Machine-learning estimates for known or invented materials.

We ran ML-r2SCAN on Ag₂GeMgS₄ in P4̄2m and found that its Young's modulus E is 47.1 GPa.

We ran ML-r2SCAN+rVV10 on LaOPPt in I4/mmm and found that its 450 nm reflectance is 31.6 %.

When Ca(CH₃)₂Br₂ in C2/m is calculated with ML-r2SCAN+rVV10, the splitting between the lowest and second-lowest conduction bands is 0.45 eV.

When K₄O₂₇Rb₂V₁₂ in Pc is calculated with ML-r2SCAN+U, the electron effective mass along [001] is 14.7 m_e.

We ran ML-r2SCAN+rVV10 on Ag₃Bi₂S₁₀TaY₂ in Cc and found that its maximum phonon frequency is 378 cm⁻¹.

We ran ML-r2SCAN on CaTi2Nb16Pt2C2 in Cmmm and found that its density of states at the Fermi energy is 0.83 per eV per atom.

When Gd2SnH2I3Br5 in P3m1 is calculated with ML-r2SCAN+rVV10, the ρ_calc is 5.03 g/cc.

When ordered Ba₀.₅Sr₀.₅Tb₂MgO₅ in P2₁/c is calculated with ML-r2SCAN shifted to the HSE06 gap, the ν_d is 45.9.